Machine-learning estimates for known or invented materials (not calculations)

ML-r2SCAN+rVV10 gives Sc$_5$Co$_2$Bi (space group P4/mmm) (remark: without LO-TO splitting) a top zone-centre optical mode of 273 cm⁻¹.
ML-hybrid DFT (HSE06) gives Cs$_8$Pu$_6$Sc$_2$Ga$_3$S$_{20}$ (space group R$\bar{3}$m) a predicted E$_{gap}$ of 0.0 eV.